Wherever a method is named below, the value is a machine-learned estimate of what it would give, not a calculation or measurement. Some random noise has been added.

Note on interstitial Cu added to a cluster of one Sb substituted next to a vacancy in Ge (Fd-3m): attachment energy (one extra neutral interstitial joining a neutral cluster, positive if bound) with ML-predicted HSE06 is about 3.2 eV.
Our ML-predicted HSE06 estimate of the sequential binding energy (energy with which the preformed neutral cluster holds one further neutral interstitial) for an interstitial B atom attached to a vacancy decorated with one Sb on adjacent substitutional sites in silicon is 6.90 eV.
When a single Pd interstitial bound to a vacancy decorated with two Sb on adjacent substitutional sites in Si (Fd-3m) (remark: all defects neutral) is treated with ML-predicted HSE06, the interstitial-to-cluster binding energy is 3.0 eV.
With exchange and correlation described by ML-predicted HSE06, the stepwise interstitial binding energy for an interstitial S atom attached to the GaV complex in silicon (remark: all defects neutral) is about 5.7 eV.
The table lists the ML-predicted HSE06 neutral complex binding energy for a defect pair in silicon with an interstitial C atom next to a single Sn atom replacing Si as about 0.34 eV.
For Al at an interstitial site with Zr on the Si sublattice as its nearest neighbour in SiGe, ordered as zinc blende (the real alloy is random), the association energy (energy released on pairing, with all species neutral) expected from ML-predicted HSE06 is about 2.8 eV.
ML-predicted HSE06 | a pair of adjacent defects in germanium comprising Te at a site normally held by Ge and the Zn interstitial | pair binding strength (energy by which the neutral pair lies below its separate neutral constituents) | about 0.3 eV
With ML-predicted HSE06, the interstitial binding energy (relative to the existing neutral cluster and a distant neutral interstitial, positive if bound) for interstitial Al trapped by the vacancy-centred Sb4V cluster in silicon is about 2.84 eV.
System: a defect pair in SiGe, ordered as zinc blende (the real alloy is random) with one B atom in an interstitial position next to a single N atom replacing Si (remark: all defects neutral); functional: ML-predicted HSE06; binding energy: 4.25 eV.
The ML-predicted HSE06 number for the binding energy (cost of moving the two defects far apart, all species neutral) of a pair of adjacent defects in Ge (Fd-3m) comprising Li on a host lattice site and Nb at a site normally held by Ge is about 2.2 eV.
With ML-predicted HSE06, the pair binding energy (energy of the isolated neutral defects minus that of the neutral pair) for the first-neighbour pair formed by a single H atom replacing Si and substitutional S on the Ge site in SiGe, ordered as zinc blende (the real alloy is random) is 2.7 eV.
With the ML-predicted HSE06 functional, the total cluster binding energy for a single Al2As2V defect in Ge (Fd-3m) (remark: all defects neutral) works out to 3.5 eV.
The binding energy (separated minus paired, all defects neutral) obtained with ML-predicted HSE06 for the nearest-neighbour configuration of one vanadium atom in place of a host Ge atom and the Sc_i defect in SiGe is 1.75 eV.
Within the ML-predicted HSE06 approximation, the interstitial binding energy (relative to the existing neutral cluster and a distant neutral interstitial, positive if bound) for Zn at an interstitial site trapped by the dopant-decorated vacancy Be3V in silicon takes the value 3.23 eV.
Estimated pair dissociation energy (energy needed to split the neutral pair into isolated neutral defects) for a defect pair in Ge with one C atom in an interstitial position next to a single Au interstitial (ML-predicted HSE06): 1.55 eV.
